Machine-learning estimates, not calculations

According to ML-estimated HSE06, the F_O-Si_O complex in monoclinic HfO2 in P21/c (remark: shallow levels aren't counted) has a transition level above valence band (-1/-3) of 5.65 eV.